## Fm-3m TiN(100) on Fm-3m MgTe(100)
ML-r2SCAN+rVV10 with HSE06 band edges results
remark: this method failed a lab check
electron barrier height: -0.07 eV